At the ML-DFT-r2SCAN level, Al2Pt4Ba (space group P4_2/mnm) shows a spectral width of the hyperbolic regime of 0.000 eV. According to ML-DFT-r2SCAN, CuPd4Ni4 (space group I4/mmm) has a spectral width of the hyperbolic regime of 0.000 eV. According to ML-DFT-r2SCAN, Ba3Sr2Ca6SiRh4 (space group P-42m) has a spectral width of the hyperbolic regime of 0.000 eV. At the ML-DFT-r2SCAN level, InV3Nb2 (space group P6_3/mmc) shows a spectral width of the hyperbolic regime of 0.000 eV. At the ML-DFT-r2SCAN level, ordered Ba0.5Sr0.5Ag2 (space group Immm) shows a spectral width of the hyperbolic regime of 0.000 eV. According to ML-r2SCAN+rVV10, CaSc5Sb6 (space group C2/m) has a spectral width of the hyperbolic regime of 0.000 eV. At the ML-r2SCAN+U level, AlMnO4 (space group I4_1md) shows a spectral width of the hyperbolic regime of 0.000 eV. At the ML-DFT-r2SCAN level, PdCaSiS (space group P4/nmm) shows a spectral width of the hyperbolic regime of 0.340 eV. At the ML-DFT-r2SCAN level, BaPd4In3 (space group P4/mmm) shows a spectral width of the hyperbolic regime of 0.000 eV. At the ML-DFT-r2SCAN level, NiCu7Co2 (space group C2/m) shows a spectral width of the hyperbolic regime of 0.000 eV. According to ML-DFT-r2SCAN, Sn2AuAlLa (space group P4/nmm) has a spectral width of the hyperbolic regime of 0.001 eV. According to ML-r2SCAN+rVV10, Cr24ZnAl3Si6Ge2 (space group C2/m) has a spectral width of the hyperbolic regime of 0.000 eV. According to ML-DFT-r2SCAN, LaNiMnGe2 (space group I-4m2) has a spectral width of the hyperbolic regime of 0.000 eV. At the ML-DFT-r2SCAN level, Rh2Sn3CdY2 (space group Amm2) shows a spectral width of the hyperbolic regime of 0.000 eV. At the ML-DFT-r2SCAN level, PdNi2Pt9 (space group P4/mmm) shows a spectral width of the hyperbolic regime of 0.000 eV. According to ML-DFT-r2SCAN, Co8In4Y6Sr3O3 (space group P3m1) has a spectral width of the hyperbolic regime of 0.000 eV. At the ML-DFT-r2SCAN level, PdAg5Se5 (space group C2/m) shows a spectral width of the hyperbolic regime of 0.000 eV. At the ML-DFT-r2SCAN level, Zn5Au6La3 (space group Immm) shows a spectral width of the hyperbolic regime of 0.000 eV. At the ML-DFT-r2SCAN level, PdNiCaSbAs (space group P4/nmm) shows a spectral width of the hyperbolic regime of 0.000 eV. At the ML-DFT-r2SCAN level, Ca3Sb2P4Pd3 (space group P4/m) shows a spectral width of the hyperbolic regime of 0.000 eV. At the ML-DFT-r2SCAN level, Pd2La2Si (space group Fdd2) shows a spectral width of the hyperbolic regime of 0.000 eV. At the ML-DFT-r2SCAN level, Au14IrAg2Zn6Ca2 (space group Imm2) shows a spectral width of the hyperbolic regime of 0.000 eV. According to ML-DFT-r2SCAN, TaTi5C3 (space group C2/m) has a spectral width of the hyperbolic regime of 0.000 eV. At the ML-DFT-r2SCAN level, Zn5Au4Pd (space group P4/mmm) shows a spectral width of the hyperbolic regime of 0.000 eV. At the ML-DFT-r2SCAN level, Zn3AgV2 (space group P6_3/mmc) shows a spectral width of the hyperbolic regime of 0.000 eV. At the ML-r2SCAN+rVV10 level, Ga3Ir (space group R-3m) shows a spectral width of the hyperbolic regime of 0.000 eV. According to ML-DFT-r2SCAN, Mn3CoNi4Sb3N (space group Ima2) has a spectral width of the hyperbolic regime of 0.000 eV. According to ML-DFT-r2SCAN, Pd3ErGe2 (space group Imma) has a spectral width of the hyperbolic regime of 0.000 eV. According to ML-DFT-r2SCAN, InMo (space group P4/nmm) has a spectral width of the hyperbolic regime of 0.001 eV. According to ML-DFT-r2SCAN, Mg2NiCa (space group Cmcm) has a spectral width of the hyperbolic regime of 0.000 eV. According to ML-DFT-r2SCAN, GaAg4Sc3 (space group R-3m) has a spectral width of the hyperbolic regime of 0.000 eV. At the ML-DFT-r2SCAN level, Pd3Al19Mn2Sc2Hf2 (space group Cmce) shows a spectral width of the hyperbolic regime of 0.000 eV.